Values estimated by a neural network (not simulated directly):

When monoclinic C8H11ClCoN3O5P in No. 12 is calculated with ML-r2SCAN+rVV10, the electron effective mass m* is 14.9 m_e.
We ran ML-DFT-r2SCAN on Au in Al at 450 K and found that its ΔG_seg (bulk → GB) is -0.46 eV.
We ran ML-r2SCAN+rVV10 with HSE06 band edges on P63mc BeO(10-10) on P-3m1 La2O2S(01-11) and found that its barrier height for holes going from the film to the substrate is -1.82 eV.
We ran ML-r2SCAN on a learned potential's paths on Gd migration by the vacancy mechanism in Gd2USe5 in Pnma (charge: 2, path: the easiest) and found that its migration barrier Em is 1.67 eV.